Task: estimate the ML-r2SCAN result for tetragonal Sc$_3$MnIn$_{15}$Ge$_2$ in I4/mmm.
Answer: enthalpy of formation -0.2 eV/atom